Surrogate-model predictions for known or invented materials (not first-principles results):

ML-r2SCAN and r2SCAN+rVV10 gives Bi21Sb7MoS45 (space group P-3) an optical dielectric constant of 11.0.
ML-r²SCAN gives KBiS2 (space group C2/c) an ε_elec from r2SCAN of 5.86.
ML-r²SCAN predicts that Ti5TcO12 (space group P-421m) has an optical dielectric constant of 7.38.
ML-r²SCAN gives La2SrPtO6 (space group P2_1/c) an optical dielectric constant of 4.88.
ML-r²SCAN predicts that YHO (space group R-3m) has an ε_elec from r2SCAN of 4.40.
ML-HSE gives MnZnF6 (space group Fm-3m) an optical dielectric constant of 2.56.
ML-r²SCAN gives Zn3SeTe2 (space group P3m1) an ε_elec from r2SCAN of 7.37.
ML-r²SCAN predicts that LaBiSnS5 (space group Pnma) has an ε_elec from r2SCAN of 8.9.
ML-HSE predicts that Na3InCr2S6 (space group C2/m) has an optical dielectric constant of 5.95.
ML-r2SCAN and r2SCAN+rVV10 predicts that Ca2GaBTe2O3 (space group C2/c) has an optical dielectric constant of 5.14.
ML-r²SCAN predicts that Hg2PuF8 (space group C2) has an optical dielectric constant of 3.16.
ML-HSE predicts that Rb2Ti4H3F21 (space group P-1) has an optical dielectric constant of 2.08.
ML-r²SCAN gives CaCu2O2 (space group I41/amd) an optical dielectric constant of 6.00.
ML-HSE gives Ba4Sr6As2S7 (space group P2_1/c) an optical dielectric constant of 5.08.
ML-HSE gives CuMnCl3 (space group C2/m) an optical dielectric constant of 3.36.
ML-r²SCAN gives Cd4SeS3 (space group I-42m) an ε_elec from r2SCAN of 5.74.
ML-r²SCAN predicts that Sc4Se3SBr4 (space group P2_1/m) has an ε_elec from r2SCAN of 5.53.
ML-HSE predicts that RbZr2N3 (space group I4/mmm) has an optical dielectric constant of 6.06.
ML-HSE predicts that CaScPuO6 (space group P-31c) has an optical dielectric constant of 4.30.
ML-HSE predicts that Zn(AsF6)2 (space group P-1) has an optical dielectric constant of 2.09.
ML-r2SCAN and r2SCAN+rVV10 gives C14H20AuNS (space group P-1) an optical dielectric constant of 3.06.
ML-r2SCAN+U and HSE06 predicts that RaNiIrO6 (space group P3) has an optical dielectric constant of 6.16.
ML-HSE predicts that KSc(SeO4)2 (space group P-3m1) has an optical dielectric constant of 2.55.
ML-HSE gives monazite-type SmPO4 an optical dielectric constant of 3.18.